Estimates for ideal, clean interfaces

Ag (001) deposited on ZrSi (210)
functional: ML-predicted r²SCAN+rVV10
remark: this method has passed no lab check, and failed one on pairs that react
work of separation: 2.14 J/m²

GeSe (001) on a PbI2 (0001) substrate
functional: ML-predicted r²SCAN+rVV10
work of separation: 0.17 J/m²

tetragonal YSi2 (001) on a K2HgO2 (001) substrate
functional: ML-predicted r²SCAN+rVV10
remark: this method failed a lab check: work of separation
work of separation: 1.43 J/m²

MgSiAs2 (100) on a Cu2ZnSiTe4 (103) substrate
functional: ML-predicted r²SCAN+rVV10
work of separation: 0.9 J/m²

W(110) on VN(001) (rock salt structure)
functional: ML-predicted r²SCAN+rVV10
remark: this method has passed no lab check, and failed one on pairs that react
work of separation: 2.9 J/m²

NbP (101) on a Cs (110) substrate
functional: ML-predicted r²SCAN+rVV10
work of separation: 1.34 J/m²

P-6m2 LiPd(10-10) on Pnma Ru2Si(100)
functional: ML-predicted r²SCAN+rVV10
work of separation: 3.71 J/m²

CuSe2 (010) on an YCo5 (10-10) substrate
functional: ML-predicted r²SCAN+rVV10
work of separation: 2.92 J/m²

YPt3 (110) on a CuAl (001) substrate
functional: ML-predicted r²SCAN+rVV10
work of separation: 4.7 J/m²

RuO2 (101) on a SrGeTeO6 (11-20) substrate
functional: ML-predicted r²SCAN+rVV10
remark: this method failed a lab check: work of separation
work of separation: 1.42 J/m²

Ta2Se (001) on a V3Sn (100) substrate
functional: ML-predicted r²SCAN+rVV10
work of separation: 1.66 J/m²

TmNiSb (110) on a La3TaO7 (001) substrate
functional: ML-predicted r²SCAN+rVV10
work of separation: 1.49 J/m²

Na (110) deposited on LiAlO2 (100)
functional: ML-predicted r²SCAN+rVV10
remark: this method failed a lab check: a work of adhesion's change between two substrates
work of separation: 0.31 J/m²

Fm-3m TaN(100) on Immm Rb2PtS2(011)
functional: ML-predicted r²SCAN+rVV10
remark: this method failed a lab check: work of separation
work of separation: 0.68 J/m²

Rh2P (110) on an Al (110) substrate
functional: ML-predicted r²SCAN+rVV10
work of separation: 3.32 J/m²

P21/m ZrTe3(10-1) on Fm-3m Ir2P(110)
functional: ML-predicted r²SCAN+rVV10
work of separation: 1.86 J/m²